# Approximate values from a learned model for real and hypothetical materials (not calculations)

We ran ML-r2SCAN on CaYFe14Ni7Ge17 (space group Pm-3) and found that its estimated bandgap is 0.00 eV.
When the junction between GaP and Al0.875Ga0.125As grown on GaAs(001) is calculated with ML-HSE06 + SOC (remark: this method failed a lab check), the conduction band step from GaP to Al0.875Ga0.125As is 0.14 eV.
We ran ML-r²SCAN+rVV10 with HSE06 band edges on CuZn(110) on LiYF4(112) (scheelite structure) and found that its ΦBn is 4.12 eV.
We ran ML-r²SCAN with hybrid band edges on amorphous Al0.7Ga0.3O1.5 on GaN (remark: a learned potential made the glass; this method failed a lab check) and found that its ΔEc (Al0.7Ga0.3O1.5 relative to GaN) is 1.74 eV.
We ran ML-r²SCAN with HSE06 band edges on a V3Rh contact on ZnSe(110) (remark: this method failed a lab check) and found that its ΦBn is 0.75 eV.
When BaPdAl3 (213) (space group I4mm) is calculated with ML-r2SCAN, the γ_surf is 0.92 J/m2.
When In2Te2Se (110) (space group Imm2) (from the bulk band edges) is calculated with ML-HSE06, the ionization energy is 6.01 eV.
When Li2ZnNi3O8 (201) (space group P213) (from the bulk band edges) is calculated with ML-r2SCAN, the ionization energy is 6.32 eV.
We ran ML-r2SCAN on CrCu63 (space group Fm-3m) and found that its intraband plasma frequency is 6.00 eV.
We ran ML-r²SCAN+rVV10 with HSE06 band edges on Al on the K site in KAlTe2 (space group I-42d) (growth conditions most conducive to defect formation) (remark: further charges may be stable) and found that its energy of defect formation with the Fermi level at the gap centre is 1.91 eV.
When the junction between GaAs0.9375P0.0625 and Hg0.3125Zn0.6875Se grown on GaAs(001) is calculated with ML-HSE06 + SOC (remark: this method failed a lab check), the valence band step from Hg0.3125Zn0.6875Se to GaAs0.9375P0.0625 is 0.45 eV.
We ran ML-r²SCAN+rVV10 on SrGeTe2 (space group P21/c) and found that its ΔEf is -0.98 eV per atom.
We ran ML-r2SCAN on K2SnSe3 (space group P-1) and found that its αV/3 at 300 K is 27.8 10⁻⁶/K.
We ran ML-r²SCAN+D3 on amorphous GaGeSbSe (atomic ratio Ga:Ge:Sb:Se = 12:37:22:29) (remark: a learned potential made the glass) and found that its estimated Eg excluding tail states is 1.23 eV.
We ran ML-r2SCAN on La2V2Ge3 (010) (space group Cmcm) and found that its work function Φ is 2.45 eV.
We ran ML-HSE06 on KCaBr3 (potassium calcium bromide) (space group Pnma) and found that its high-frequency relative permittivity is 2.81.
When CaInVF6 (space group P312) is calculated with ML-r²SCAN+U (remark: without LO-TO splitting), the top zone-centre optical mode is 496 cm-1.
We ran ML-r2SCAN on HoMo6Se8 (2-1-13) (space group R-3) and found that its r2SCAN-calculated adsorption energy E_ads for CO is -1.32 eV.
When V6Mo2S2Cl8O11 (space group P-1) is calculated with ML-r²SCAN+U+rVV10, the ΔEf is -1.83 eV per atom.
When a neutral N-site vacancy in InSc4N3 (space group P63/mmc) (N-rich growth conditions) is calculated with ML-LDA, the E_form is 4.81 eV.
We ran ML-r²SCAN with HSE06 band edges on a Zr3Ir contact on ZnO(000-1) (remark: this method failed a lab check) and found that its ΦBn is -0.05 eV.
We ran ML-r²SCAN+rVV10 on Ni2Si(100) (Pnma) on ErNiSb(100) (F-43m) (remark: this method failed a lab check) and found that its work of separation (WoS) is 3.03 J/m2.
When the amorphous SiO2/HfO2 interface modified by an oxide layer of 75 at.% In and 25 at.% U on a cation basis is calculated with ML-r2SCAN (remark: a learned potential made the glass; this method failed a lab check; the HfO2 is largely crystalline), the ΔVt is -0.113 V.
We ran ML-r²SCAN+rVV10 on amorphous GeSbSeS (atomic ratio Ge:Sb:Se:S = 62:4:27:7) (remark: a learned potential made the glass) and found that its per-atom formation energy is 0.00 eV per atom.
When the Ti-terminated Ti5Si3(10−11)–Cu(111) interface is calculated with ML-r²SCAN+rVV10 (remark: this method failed a lab check), the interfacial cleavage energy is 3.29 J/m2.
When Y2VO4(PO4) (space group I-4m2) is calculated with ML-r2SCAN, the εs is 9.7.
When NaVO3 (sodium metavanadate) (space group C2/c) is calculated with ML-r²SCAN+U, the high-frequency relative permittivity is 3.06.
When MoC(10-10) (P-6m2) on TaP(001) (I41md) is calculated with ML-r²SCAN+rVV10 (remark: this method failed a lab check), the work of separation (WoS) is 5.73 J/m2.
We ran ML-HSE06 on C8H7Co2O6P (space group P-31c) and found that its high-frequency relative permittivity is 2.85.
When AuZr6N4 (130) (space group Cmcm) is calculated with ML-r2SCAN, the work function Φ is 3.20 eV.
When Li7Al8AgP16S48 (space group C2) is calculated with ML-r2SCAN (remark: without LO-TO splitting), the top zone-centre optical mode is 615 cm-1.
We ran ML-HSE06 on a N interstitial in LiSr2CuN2 (space group P42/mnm) (remark: further charges may be stable) and found that its (0/-) thermodynamic transition level above the valence band edge is 1.03 eV.